These calculated values have been blurred a little, so none is exact.

With exchange and correlation described by approximate dielectric-dependent hybrid+SOC, the valence band lineup (Sr0.5Ca0.5Zr0.5Ti0.5O3 measured from KTaO3) for Sr0.5Ca0.5Zr0.5Ti0.5O3/KTaO3 on KTaO3(001) is 0.2 eV.
Note on In0.3125Ga0.6875As/In0.5Al0.1875Ga0.3125As on InP(001): valence band lineup (In0.3125Ga0.6875As measured from In0.5Al0.1875Ga0.3125As) with approximate HSE06+SOC is about 0.39 eV.
According to approximate HSE06+SOC, the valence band lineup (InP0.8125Sb0.1875 measured from ZnSe0.0625Te0.9375) for InSb0.1875P0.8125/ZnTe0.9375Se0.0625 on GaSb(110) equals about 0.1 eV.
Using approximate HSE06+SOC, we find that the valence band lineup (Hg0.25Mg0.75Se0.8125Te0.1875 measured from In0.0625Al0.6875Ga0.25Sb) for Hg0.25Mg0.75Se0.8125Te0.1875/In0.0625Al0.6875Ga0.25Sb on GaSb(110) is -1.4 eV.
For ZnTe/Hg0.25Mg0.75Se on ZnTe(001), approximate HSE06+SOC gives the valence band lineup (ZnTe measured from Hg0.25Mg0.75Se) as about 1.0 eV.
